A fitted model's guesses (not calculations):

With ML-r2SCAN meta-GGA, we obtain for W4ZnZr2(01-12) surface (No. 166) a work function of 3.9 eV.

Calculations on C13H9BrN2O2(100) surface (No. 4) with ML-r2SCAN meta-GGA yield a surface energy of 0.0 J/m2.

With ML-r2SCAN and r2SCAN+rVV10, we obtain for Ce2LaNa3Se6 (No. 12) a static dielectric constant of 13.

Calculations on Ti3Y on amorphous HfO2 with ML-r2SCAN meta-GGA (remark: a learned potential made the glass) yield a unrelaxed work of separation of 4.0 J/m².

Calculations on Nb3Si(110)/Ge(111) with ML-r2SCAN+rVV10 with HSE06 band edges (remark: this method failed a lab check) yield an electron barrier of 0.5 eV.

Calculations on a dilute Ti dopant in lanthanum (No. 194) with ML-r2SCAN meta-GGA yield a heat of solution from its element of 0.8 eV.

With ML-r2SCAN meta-GGA, we obtain for AlIr2Sr2(110) surface (No. 71) a work function of 2.6 eV.

With ML-HSE06 + spin-orbit coupling, we obtain for In0.5625Al0.3125Ga0.125As/AlAs on In0.375Ga0.625As(001) (remark: this method failed a lab check) an electron barrier from the first layer into the second of 0.3 eV.

Calculations on a vacant O site (VO) in Bi2ClNdO4 (No. 123) with ML-HSE06 hybrid DFT (remark: further charges may be stable; 4f levels left out) yield a transition level above valence band (+1/0) of 2.3 eV.

Calculations on InGaAs (In fraction 0.5)/InAs on a (110) GaSb substrate with ML-HSE06 + spin-orbit coupling (remark: this method failed a lab check) yield an electron barrier from the first layer into the second of 0.1 eV.

Calculations on C3IrZn4(010) surface (No. 2) with ML-r2SCAN meta-GGA yield a work function of 4.3 eV.

With ML-r2SCAN meta-GGA, we obtain for Al6O14Sc2Ti(001) surface (No. 81) a surface energy of 1.5 J/m2.

With ML-r2SCAN+rVV10, we obtain for Ca2F13NaSe2 (No. 43) a bulk modulus of 37 GPa.

Calculations on an amorphous SiO2/HfO2 gate stack with 75% Ce–25% Na oxide dipole layer with ML-r2SCAN meta-GGA (remark: a learned potential made the glass; this method failed a lab check; the HfO2 is largely crystalline) yield a threshold shift of -0.71 V.

With ML-r2SCAN on a learned potential's paths, we obtain for migration of the Ga vacancy in Fe2Ga3 (No. 63) (path: the easiest) a migration barrier of 0.4 eV.

Calculations on C2N7NbTa2Zr6(0001) surface (No. 166) with ML-r2SCAN meta-GGA yield a work function of 4.2 eV.